Q: What does ML-r2SCAN+rVV10 give for C8H9N3O2 (Pm)?
A: The hole mass is 5.9 m_e.

Q: What does an ML model of a dielectric-dependent hybrid with spin–orbit coupling give for the K0.5Ag0.5TaO3/BiLuO3 interface (substrate: BaSnO3(001)) (remark: this method failed a lab check)?
A: The electron barrier from the first layer into the second is 0.89 eV.